Output of a DFT surrogate for possibly hypothetical materials (not simulated directly):

With ML-DFT (r2SCAN), we obtain for amorphous Co70Zr14B16 (remark: a learned potential made the glass) a formation energy per atom (E_form) of -0.07 eV/atom.
With ML-r2SCAN+rVV10, we obtain for amorphous Si48Al33Zr19 oxide (remark: a learned potential made the glass) a formation energy per atom (E_form) of -3.14 eV/atom.
Calculations on HfZrSiO glass (atomic ratio Hf:Zr:Si:O = 68:15:11:6, density 2.525 g/cm³) with ML-r2SCAN+rVV10 (remark: a learned potential made the glass) yield a formation energy per atom (E_form) of -0.28 eV/atom.
With ML-DFT (r2SCAN), we obtain for amorphous Fe54B40Pd6 (remark: a learned potential made the glass) a formation energy per atom (E_form) of -0.01 eV/atom.